According to ML-r²SCAN, Ti3Al2SiGeC (Cm) has an optical reflectivity R at 633 nm of 51 %. At the ML-r²SCAN level, Hf2OsRh (Fm-3m) shows an optical reflectivity R at 633 nm of 49 %.